Neural-network predictions for materials that may not exist.

Crystal, Symmetry, System, Theory, Remark, Result
monoclinic K2Ni2S3O12, P21/c, (11-1) slab, ML-r²SCAN+U, -, ionization potential (IP) 6.71 eV
a-Zr28.2La13.9O19.7N38.3, -, -, ML-DFT (r2SCAN), a learned potential made the glass, static dielectric constant ε0 29.1
monoclinic TiAlInO5, P2, -, ML-r²SCAN+rVV10, -, predicted band gap 3.30 eV
AlGaAs (Al content 62.5%)/In0.5625Ga0.4375As0.8125P0.1875 heterojunction grown on GaAs(001), -, -, ML-HSE06 + SOC, this method failed a lab check, barrier height for electrons going from Al0.625Ga0.375As to In0.5625Ga0.4375As0.8125P0.1875 -0.63 eV
"La3Au on a-Al2O3, interfacial oxygen 2 nm⁻²", -, -, ML-DFT (r2SCAN), a learned potential made the glass, work per unit area to separate the interface without relaxation 3.30 J/m2
BeGeAs2, I-42d, Ge on Be's site, ML-r²SCAN with HSE06 band edges, further charges may be stable, trap level Et − Ev (+1/0) 1.26 eV
"amorphous Fe-W alloy (28 at.% W, balance Fe)", -, -, ML-DFT (r2SCAN), a learned potential made the glass, formation energy 0.29 eV atom⁻¹
cubic TiNi4Y, F-43m, -, ML-DFT (r2SCAN), -, ΔHf -0.34 eV atom⁻¹
tetragonal ThY2B2O5, P4/mmm, -, ML-DFT (r2SCAN), -, ΔHf -2.95 eV atom⁻¹
monoclinic CeGdSeO6, C2/c, at 300 K, ML-r²SCAN+U, -, lattice thermal conductivity without isotope scattering 3.8 W/mK
In3GaAg4Se4S4, I212121, -, ML-r²SCAN+rVV10, -, conduction-band effective mass 0.121 mₑ
Cr (110)–YF3 (111) interface, -, -, ML-r²SCAN+rVV10, this method failed a lab check, work of separation 0.96 J/m2
orthorhombic Fe5WP3, Amm2, (010) slab, "ML-BEEF-vdW, on RPBE's structures", -, E_ads(H) from BEEF-vdW -0.60 eV
orthorhombic Sn2MgO5, Cmcm, (110) slab, an ML model of the study of adsorption in HSE06+D4 (starting from r²SCAN's structures), -, adsorption energy ΔE_H calculated with HSE06+D4 -0.15 eV
tetragonal VFe3, P4/mmm, (102) slab, ML-DFT (r2SCAN), -, r²SCAN adsorption energy of N -1.98 eV
"I4/mcm RbN3 (001)/F-43m ZnTe (100) interface, lattice match 2", -, -, ML-r²SCAN+rVV10 with HSE06 band edges, -, barrier height for holes going from RbN3 to ZnTe -1.90 eV
Fr3(SO3)At, P3, (11-20) surface, ML-DFT (r2SCAN), -, surface energy σ 0.13 J/m2
"Im-3m Li (100) on P63/mmc WSe2 (0001), lattice match 2", -, -, ML-r²SCAN+rVV10, this method failed a lab check, work of separation 0.67 J/m2
a-(Si0.78Zr0.13Ge0.09)O2, -, -, ML-DFT (r2SCAN), a learned potential made the glass, static dielectric constant ε0 4.91
tetragonal CrW4V3, P4/mmm, (001) slab, an ML model of the study of adsorption in HSE06+D4 (starting from r²SCAN's structures), -, E_ads of HCOO (HSE06+D4) -3.40 eV
tetragonal Zn2NiSr5, I4/mcm, -, ML-DFT (r2SCAN), -, shear modulus μ 9.9 GPa
hexagonal BABF (BaAl(BO3)F2), P-62c, rubidium at the barium position (RbBa), ML-r²SCAN with HSE06 band edges, further charges may be stable, trap level Et − Ev (0/-1) 1.72 eV
Pnma LaCrO3 (100) on Fm-3m HfO2 (111), -, -, ML-r²SCAN+rVV10, this method failed a lab check, work of separation 2.07 J/m2
In0.75Al0.25As0.25P0.75/GaP heterojunction grown on Al0.75Ga0.25As(110), -, -, ML-HSE06 + SOC, this method failed a lab check, barrier height for electrons going from In0.75Al0.25As0.25P0.75 to GaP 0.07 eV